Machine-learning estimates, not calculations

crystal; symmetry; system; method; remark; result
β-Si3N4; -; Si on the N sublattice with Ga at a site normally held by N as its nearest neighbour; surrogate HSE06; shallow levels aren't counted; ε(-1/-2) − E_V 4.99 eV
cubic diamond (C); -; interstitial potassium next to a sodium atom at an interstitial site; surrogate HSE06; -; binding energy (positive if they attract) (Fermi level at the conduction band's bottom) 0.62 eV
theta-Al2O3; C2/m; nearest-neighbor pair of Mg at an Al site and Ba substituting for Al; estimated HSE06; -; binding energy with pair and constituents neutral 1.43 eV
cubic BN; -; substitutional Mn on the B site in the first coordination shell of Cl at a site normally held by N; ML-estimated HSE06; -; binding energy (positive if they attract) (Cl_N(+2) + Mn_B(0) → Cl_N–Mn_B(+2)) 0.71 eV
orthorhombic Si2N2O; -; Sb_Si-Fe_i complex; ML-HSE06; -; binding energy (positive if they attract) (Fermi level at the conduction band's bottom) 0.58 eV
polar orthorhombic HfO2; -; complex of the Hf vacancy and interstitial Ni; estimated HSE06; shallow levels aren't counted; -4/-5 level relative to the VBM 6.04 eV
Si; Fd-3m; Be in interstitial configuration [0], diamond-cubic; estimated r2SCAN; -; migration enthalpy 0.65 eV
hafnon (HfSiO4); -; Cd on Hf's site next to Zr on Hf's site; surrogate HSE06; shallow levels aren't counted; +1/0 thermodynamic level (from VBM) 0.11 eV
zinc-blende CdTe; -; Ga on Te's site next to interstitial K; ML-estimated HSE06; -; E_B (neutral) 1.58 eV
tetragonal rutile SnO2; -; Ca substituting for Sn and a single Fe interstitial on neighbouring sites; ML-predicted HSE06; -; binding energy for E_F pinned at the conduction band's bottom 1.41 eV
4H-SiC; -; vacancy left by a missing Si atom paired with the Si_C substitutional defect at nearest-neighbour distance; ML-estimated HSE06; -; binding energy with pair and constituents neutral 2.62 eV
monoclinic ZrO2; P21/c; Ti_Zr-Be_i complex; estimated HSE06; shallow levels aren't counted; position of the -1/-2 level above the VBM 5.16 eV
zinc-blende GaAs; F-43m; extra As atom between lattice sites next to an interstitial F atom; ML-predicted HSE06; shallow levels aren't counted; 0/-1 level, VBM-referenced 1.11 eV
GeO2; P3121; N_O with a neighbouring V_O in the +3 charge state, α-quartz; ML-HSE06; -; migration enthalpy 2.58 eV
La2O3; -; La-site C with an adjacent La vacancy, q = -2, hexagonal; ML-estimated r2SCAN; -; kinetic barrier to long-range diffusion 2.02 eV
alpha-quartz SiO2; P3221; substitutional K on the Si site and P at a site normally held by O side by side; ML-estimated HSE06; shallow levels aren't counted; energy of the +1/0 transition above the valence band top 2.49 eV